ThOSe in P4/nmm, Nb on Th's site by ML-DD-RSH-CAM (remark: further charges may be stable) → transition level ε(−/0) measured from the VBM 1.2 eV
film of Dy2O2Te(102) (I4/mmm) on Sc2O3(100) (Ia-3) by ML-r²SCAN+rVV10 with HSE06 band edges (remark: 4f levels left out) → barrier height for holes going from Dy2O2Te to Sc2O3 3.2 eV
Cu3TaSe4 in P-43m, (210) surface by ML-r²SCAN+rVV10 → valence band maximum below the vacuum level 4.9 eV
GaAs0.875Sb0.125/In0.1875Al0.8125As0.6875Sb0.3125 on AlAs0.375Sb0.625(001) by ML-HSE06+SOC (remark: this method failed a lab check) → barrier height for electrons going from GaAs0.875Sb0.125 to In0.1875Al0.8125As0.6875Sb0.3125 0.8 eV
ZrOs in contact with β-Ga2O3(100) by ML-r²SCAN → areal energy density of the interface -1.9 J/m²
Nb6O13(TeO3)2 in P63/m, Ga on Nb's site by ML-r²SCAN+rVV10 with HSE06 band edges (remark: further charges may be stable) → transition level ε(0/+) measured from the VBM 1.0 eV
amorphous scandium silicon oxynitride (Si/(Sc+Si) = 0.43, N/(N+O) = 0.05) by ML-r²SCAN (remark: a learned potential made the glass) → energy of formation per atom -3.2 eV/atom
TiB in contact with ZnO(000-1) by ML-r²SCAN → areal energy density of the interface -2.6 J/m²
amorphous silicon aluminum calcium oxynitride (Al/(Si+Al+Ca) = 0.13, Ca/(Si+Al+Ca) = 0.11, N/(N+O) = 0.48) by ML-r²SCAN (remark: a learned potential made the glass) → low-frequency dielectric constant 8
TiAl(101) on a MoC(10−11) (tungsten carbide type) substrate by ML-r²SCAN+rVV10 (remark: this method failed a lab check) → ideal work of separation (W_sep) 3.9 J/m²
Ta8Nb5 in P-1, (120) surface by ML-r²SCAN → E_surf 2.5 J/m²
tetragonal Cu2CaSnS4 (copper calcium tin sulfide) in I-42m, point defect V_Ca by ML-r²SCAN with HSE06 band edges (remark: further charges may be stable) → transition level ε(−/0) measured from the VBM 0.2 eV
Zr3Si2 on ZnTe(110) by ML-r²SCAN with HSE06 band edges (remark: this method failed a lab check) → electron injection barrier 1.0 eV
tetragonal CaPd2Si2 (calcium palladium silicide) in I4/mmm by ML-r²SCAN → ΔHf -0.8 eV/atom
In0.5Ga0.5As/Al0.625Ga0.375Sb on GaSb(001) by ML-HSE06+SOC (remark: this method failed a lab check) → barrier height for holes going from In0.5Ga0.5As to Al0.625Ga0.375Sb -0.2 eV
orthorhombic Sc2Zn2Cu2RhAu in Amm2 by ML-r²SCAN → estimated VBM–CBM gap 0.0 eV